Input parameters for SrSn3: ML-estimated formation enthalpy = -0.56 eV per atom
What's the ML-estimated C44 of Ir0.99Au0.01 (#225)? It's 250 GPa.